Surrogate-model predictions for possibly hypothetical materials (not first-principles results).

crystal & theory & grain boundary segregation free energy [eV] \\
\hline
indium in silver at 550 K & ML-r²SCAN & -0.13 \\